Output of a DFT surrogate for real and hypothetical materials

When KLiCaZn2H8 in Pmn2_1, No. 31 is calculated with ML-r2SCAN meta-GGA, the cohesive energy is 2.3 eV/atom. When C12Ag8Cl2Ge4Ni in P2_1/c, No. 14 is calculated with ML-r2SCAN+rVV10, the cohesive energy is 5.2 eV/atom. When Cs2Mo3O10 in C2/c is calculated with ML-r2SCAN meta-GGA, the cohesive energy is 5.3 eV/atom. We ran ML-r2SCAN meta-GGA on LiBaIrH6 in F-43m, No. 216 and found that its cohesive energy is 3.4 eV/atom.